Compound & Method & Remark & Separation work [J/m²] \\
\hline
P4/nmm LiOH (001)/F4̄3m CdSe (111)A interface & ML-r²SCAN+rVV10 & this method failed a lab check & 0.4 \\
Fm-3m KI(100) on R-3m MgCN2(01-12) & ML-r²SCAN+rVV10 & this method failed a lab check & 0.3 \\
Pm3̄m NdHg (100)/P2₁/c XeF₃ (111̄) interface & ML-r²SCAN+rVV10 & this method failed a lab check & 6.3 \\
Pa3̄ RuSe₂ (100)/C222₁ BaNb₂O₆ (001) interface, fit 2 & ML-r²SCAN+rVV10 & this method failed a lab check & 0.7 \\
P4₂/mnm MgF₂ (110)/I4̄2d MgSiAs₂ (101) interface & ML-r²SCAN+rVV10 & this method failed a lab check & 0.6 \\
Fm3̄m Au (111)/F4̄3m CdSe (111)A interface & ML-r²SCAN+rVV10 & this method failed a lab check & 1.0 \\
P6/mmm HfB₂ (112̄0)/P4̄m2 AlInAs₂ (100) [zincblende (110)] interface & ML-r²SCAN+rVV10 & this method failed a lab check & 2.2 \\
Pm-3m BaSnO3(100) on P42/mnm NiF2(100) & ML-r²SCAN+rVV10 & this method failed a lab check & 1.3 \\